Surrogate-model predictions

Within ML-estimated HSE, F on N's site next to interstitial C in wurtzite GaN (P63mc) is found to have an E_bind (positive means attraction) for (F_N–C_i)^{+2} from F_N^{+2} + C_i^{0} of 0.93 eV. Within ML-HSE, Na on Hf's site next to W on Hf's site in monoclinic HfO2 (P21/c) is found to have an E_bind (positive means attraction) for neutral defects of 4.86 eV. The K–Co complex (K_i–Co_i) in Si was studied in ML-predicted HSE, where its E_bind (positive means attraction) for neutral defects equals 0.2 eV. Within estimated HSE, the B–As complex (BSi–AsO) in sinoite (Si2N2O) is found to have an E_bind (positive means attraction) for neutral defects of 2.28 eV. The Ca–Ag complex (CaZn–AgZn) in ZnO was studied in estimated HSE, where its E_bind (positive means attraction) for (Ag_Zn–Ca_Zn)^{0} from Ag_Zn^{0} + Ca_Zn^{0} equals 0.1 eV. Ca on Al's site next to Sn on La's site in rhombohedral LaAlO3 (R-3c) was studied in ML-HSE, where its E_bind (positive means attraction) for (Ca_Al–Sn_La)^{+2} from Ca_Al^{+1} + Sn_La^{+1} equals 0.67 eV. Within surrogate HSE, the vacancy–As complex (VN–AsAl) in AlN is found to have an E_bind (positive means attraction) for (As_Al–V_N)^{-2} from As_Al^{-1} + V_N^{-1} of 3.54 eV. Within ML-HSE, Nb on Be's site next to Y on Be's site in wurtzite BeO (P63mc) is found to have an E_bind (positive means attraction) for (Nb_Be–Y_Be)^{+2} from Nb_Be^{+1} + Y_Be^{+1} of -0.28 eV. Within surrogate HSE, the Zn–C complex (ZnZr–CO) in baddeleyite (ZrO2) is found to have an E_bind (positive means attraction) for (C_O–Zn_Zr)^{+4} from C_O^{+6} + Zn_Zr^{-2} of 3.83 eV. Within ML-predicted HSE, the C–As complex (C_i–As_S) in zinc-blende ZnS (F-43m) is found to have an E_bind (positive means attraction) for (As_S–C_i)^{0} from As_S^{-1} + C_i^{+1} of 1.3 eV. B on C's site next to Si on C's site in C (Fd-3m) was studied in surrogate HSE, where its E_bind (positive means attraction) for (B_C–Si_C)^{+1} from B_C^{-1} + Si_C^{0} + 2 h⁺ equals 0.58 eV. The vacancy–Hf complex (VN–HfSi) in beta-Si3N4 (P63/m) was studied in ML-estimated HSE, where its E_bind (positive means attraction) for (Hf_Si–V_N)^{-1} from Hf_Si^{0} + V_N^{-1} equals 2.04 eV. Within ML-predicted HSE, the Na–Na complex (NaLa–NaLa) in hexagonal La2O3 is found to have an E_bind (positive means attraction) for (Na_La–Na_La)^{0} from Na_La^{0} + Na_La^{0} of 0.92 eV. Within surrogate HSE, interstitial F next to interstitial O in bixbyite In2O3 (Ia-3) is found to have an E_bind (positive means attraction) for (F_i–O_i)^{+1} from F_i^{0} + O_i^{+1} of 0.77 eV. Within ML-estimated HSE, the I–Ba complex (IO–BaGe) in tetragonal GeO2 is found to have an E_bind (positive means attraction) for (Ba_Ge–I_O)^{0} from Ba_Ge^{-1} + I_O^{+1} of 1.6 eV. Within ML-HSE, the Ni–Mg complex (Ni_i–Mg_Zn) in ZnSe is found to have an E_bind (positive means attraction) for (Mg_Zn–Ni_i)^{+1} from Mg_Zn^{0} + Ni_i^{+1} of 0.12 eV. Cu on Si's site next to interstitial Co in zinc-blende SiGe (F-43m) (an ordered alloy) was studied in surrogate HSE, where its E_bind (positive means attraction) for (Cu_Si–Co_i)^{0} from Cu_Si^{-1} + Co_i^{+1} equals 0.82 eV. The P–C complex (PAl–CO) in α-Al2O3 (R-3c) was studied in ML-predicted HSE, where its E_bind (positive means attraction) for (C_O–P_Al)^{+2} from C_O^{0} + P_Al^{+2} equals 1.55 eV. The Na–Be complex (NaZn–BeZn) in ZnTe was studied in ML-estimated HSE, where its E_bind (positive means attraction) for neutral defects equals 0.16 eV. Cl on F's site next to Li on Ca's site in CaF2 (Fm-3m) was studied in ML-HSE, where its E_bind (positive means attraction) for (Cl_F–Li_Ca)^{0} from Cl_F^{+1} + Li_Ca^{-1} equals 1.63 eV. Ag on Zr's site next to C on Hf's site in HfZrO4 (Pc) (an ordered alloy) was studied in surrogate HSE, where its E_bind (positive means attraction) for (Ag_Zr–C_Hf)^{-5} from Ag_Zr^{-3} + C_Hf^{-2} equals -0.06 eV. A vacancy of As next to interstitial K in zinc-blende AlAs (F-43m) was studied in estimated HSE, where its E_bind (positive means attraction) for p-type limit, EF = Ev equals -0.32 eV. The Sb–Hf complex (SbSn–HfSn) in rutile SnO2 (P42/mnm) was studied in ML-HSE, where its E_bind (positive means attraction) for neutral defects equals 0.07 eV. Within ML-HSE, the Y–N complex (YMg–NO) in MgO is found to have an E_bind (positive means attraction) for p-type limit, EF = Ev of -1.28 eV.